## Ni3Rh3Ir2 in C2/m
ML-r2SCAN meta-GGA results
absorptive part of the interband relative permittivity at 2 eV: 32.0

## TiCo12In3 in P-3m1
ML-r2SCAN meta-GGA results
absorptive part of the interband relative permittivity at 2 eV: 21.3

## Y5Co5Ga in Cmcm
ML-r2SCAN meta-GGA results
absorptive part of the interband relative permittivity at 2 eV: 21.6

## MgRh6B3 in P1
ML-r2SCAN meta-GGA results
absorptive part of the interband relative permittivity at 2 eV: 21.1

## HfZrSi2 in P21/m
ML-r2SCAN meta-GGA results
absorptive part of the interband relative permittivity at 2 eV: 18.7

## YTiGe4 in Amm2
ML-r2SCAN meta-GGA results
absorptive part of the interband relative permittivity at 2 eV: 23.1

## La3BiAuN in P21/m
ML-r2SCAN+rVV10 results
absorptive part of the interband relative permittivity at 2 eV: 10.0

## GdY in P4/mmm
ML-r2SCAN meta-GGA results
absorptive part of the interband relative permittivity at 2 eV: 14.8

## Ti2NbAl8 in C2/m
ML-r2SCAN meta-GGA results
absorptive part of the interband relative permittivity at 2 eV: 24.6

## CaSc4Mn4Pt in P3m1
ML-r2SCAN meta-GGA results
absorptive part of the interband relative permittivity at 2 eV: 14.6

## BaPd8Pt4 in I4/mmm
ML-r2SCAN meta-GGA results
absorptive part of the interband relative permittivity at 2 eV: 17.9

## Nb6InGa2 in P-62m
ML-r2SCAN meta-GGA results
absorptive part of the interband relative permittivity at 2 eV: 23.5

## CaPd3Al2 in P6/mmm
ML-r2SCAN meta-GGA results
absorptive part of the interband relative permittivity at 2 eV: 10.7

## Ga2CoSnW12 in Pmmm
ML-r2SCAN meta-GGA results
absorptive part of the interband relative permittivity at 2 eV: 28.7

## La3CuGa in C2/m
ML-r2SCAN meta-GGA results
absorptive part of the interband relative permittivity at 2 eV: 21.6

## La11Ti3Si3Sb9Rh6 in R3m
ML-r2SCAN meta-GGA results
absorptive part of the interband relative permittivity at 2 eV: 15.4